Surrogate-model predictions

Within ML-estimated hybrid DFT (HSE06), a N atom occupying an O lattice site complexed with an O vacancy defect in baddeleyite-type hafnium oxide is found to have an E_bind (> 0 is attractive) for (N_O–Vac_O)^{7+} from N_O^{5+} + Vac_O^{2+} of -1.41 eV.

A Na atom occupying a Zn lattice site complexed with a P atom occupying a Zn lattice site in zinc oxide was studied in ML-estimated hybrid DFT (HSE06), where its E_bind (> 0 is attractive) for (Na_Zn–P_Zn)^{0} from Na_Zn^{-} + P_Zn^{+} equals 0.81 eV.

Within estimated hybrid DFT (HSE06), an Al atom occupying a Sc lattice site complexed with a Li atom occupying a Sc lattice site in bixbyite scandium oxide (remark: shallow levels aren't counted) is found to have a transition level ε(2-/0) measured from the VBM of 1.42 eV.

A N atom occupying an O lattice site complexed with a Sn atom occupying an Al lattice site in sapphire (alumina) was studied in surrogate hybrid DFT (HSE06) (remark: shallow levels aren't counted), where its transition level ε(0/+) measured from the VBM equals 1.99 eV.

Ge at a substitutional site complexed with a C vacancy in carbon (#227) was studied in ML-estimated hybrid DFT (HSE06), where its E_bind (> 0 is attractive) for (Ge_C–Vac_C)^{+} from Ge_C^{0} + Vac_C^{+} equals 5.86 eV.

A vacancy of O next to interstitial Cu in alpha-quartz SiO2 (P3221) was studied in surrogate hybrid DFT (HSE06), where its E_bind (> 0 is attractive) for (Vac_O–Cu_i)^{0} from Vac_O^{0} + Cu_i^{0} equals 1.78 eV.

Y on Zr's site next to interstitial Li in monoclinic ZrO2 (P21/c) was studied in surrogate hybrid DFT (HSE06), where its E_bind (> 0 is attractive) for (Y_Zr–Li_i)^{-} from Y_Zr^{-} + Li_i^{0} equals 0.16 eV.

Within estimated hybrid DFT (HSE06), a Li atom occupying a Ga lattice site complexed with an Y atom occupying a Ga lattice site in gallium nitride is found to have an E_bind (> 0 is attractive) for Fermi energy at the valence band edge of 0.41 eV.

O on C's site next to interstitial Cr in 4H-SiC (P63mc) was studied in estimated hybrid DFT (HSE06) (remark: shallow levels aren't counted), where its transition level ε(2+/3+) measured down from the CBM equals 2.68 eV.

A N atom occupying an O lattice site complexed with an interstitial Li atom in bixbyite indium oxide was studied in ML-estimated hybrid DFT (HSE06) (remark: shallow levels aren't counted), where its transition level ε(4+/5+) measured from the VBM equals 0.68 eV.

Within ML-hybrid DFT (HSE06), a Mn atom occupying an Al lattice site complexed with a Mn atom occupying an Al lattice site in aluminum nitride (remark: shallow levels aren't counted) is found to have a transition level ε(2-/-) measured from the VBM of 3.06 eV.

Within ML-DFT (r2SCAN), diffusion of the P_As-Vac_As complex in aluminum arsenide (q = +3) is found to have a migration barrier of 2.27 eV.

Within surrogate hybrid DFT (HSE06), a C atom occupying a Sr lattice site complexed with the O self-interstitial in tetragonal strontium titanate (#140) is found to have an E_bind (> 0 is attractive) for (C_Sr–O_i)^{3+} from C_Sr^{2+} + O_i^{+} of 0.91 eV.

A B atom occupying a Sn lattice site complexed with a Cd atom occupying a Sn lattice site in alpha-tin monoxide (#129) was studied in ML-hybrid DFT (HSE06), where its E_bind (> 0 is attractive) for (B_Sn–Cd_Sn)^{-} from B_Sn^{-} + Cd_Sn^{0} equals 0.61 eV.

A Br atom occupying an O lattice site complexed with a Nb atom occupying a La lattice site in A-lanthanum oxide was studied in ML-predicted hybrid DFT (HSE06), where its E_bind (> 0 is attractive) for (Br_O–Nb_La)^{2+} from Br_O^{+} + Nb_La^{+} equals 0.52 eV.

Within ML-hybrid DFT (HSE06), a F atom occupying a N lattice site complexed with a P atom occupying a N lattice site in h-boron nitride (#194) is found to have an E_bind (> 0 is attractive) for (F_N–P_N)^{+} from F_N^{+} + P_N^{0} of 0.8 eV.

Within ML-hybrid DFT (HSE06), interstitial Be next to interstitial Fe in zinc-blende GaP (F-43m) is found to have an E_bind (> 0 is attractive) for neutral pair from neutral constituents of 0.53 eV.

Within ML-estimated hybrid DFT (HSE06), a Si atom occupying a W lattice site complexed with a Ta atom occupying a W lattice site in tungstenite (tungsten disulfide) (#194) is found to have an E_bind (> 0 is attractive) for neutral pair from neutral constituents of -0.01 eV.

An In atom occupying a Ga lattice site complexed with a Re atom occupying a Ga lattice site in β-gallium oxide was studied in ML-estimated hybrid DFT (HSE06) (remark: shallow levels aren't counted), where its transition level ε(2+/3+) measured from the VBM equals 1.45 eV.

Na at a substitutional site complexed with the Si self-interstitial in silicon was studied in ML-predicted hybrid DFT (HSE06), where its E_bind (> 0 is attractive) for neutral pair from neutral constituents equals 3.09 eV.

Within surrogate hybrid DFT (HSE06), antisite As on the Ga sublattice complexed with an In atom occupying a Ga lattice site in gallium arsenide (remark: shallow levels aren't counted) is found to have a transition level ε(+/2+) measured from the VBM of 0.46 eV.

A Cl atom occupying an O lattice site complexed with a Li atom occupying a Si lattice site in sinoite (disilicon dinitride oxide) was studied in ML-hybrid DFT (HSE06), where its E_bind (> 0 is attractive) for (Cl_O–Li_Si)^{+} from Cl_O^{+} + Li_Si^{0} equals 2.14 eV.

A La atom occupying a Ge lattice site complexed with an Y atom occupying a Ge lattice site in hexagonal germanium dioxide was studied in ML-estimated hybrid DFT (HSE06), where its E_bind (> 0 is attractive) for neutral pair from neutral constituents equals 1.3 eV.